Output of a DFT surrogate for possibly hypothetical materials

Crystal, Space group, Method, Formation energy [eV per atom]
Ca24HgSr4Ni3O32, I4/mmm, ML-r²SCAN+U, -2.92
MgCu6Ag4N3Cl17, P2_1/m, ML-HSE06, -0.66
TiGaSnSe4, C2/m, ML-rev-vdW-DF2, -0.71
Zr6VBi2, C2/m, ML-r2SCAN, -0.24
SrBeHf2N4, Cmcm, ML-r2SCAN, -1.66
Sr2CaZn2As4, C2/m, ML-r²SCAN+rVV10, -1.03
RbAgBa2Cl6, R3, ML-r²SCAN+rVV10, -2.33
CaCo2Ni, P4/mmm, ML-r2SCAN, 0.13
Mn2ScTaO6, P2_1/c, ML-r²SCAN+U, -2.95
Mg4NiSe5, I-4, ML-HSE06, -1.16
Mg2BiHgF8, P-1, ML-r2SCAN, -2.93
Sc12Ga6Au, Im-3, ML-r2SCAN, -0.52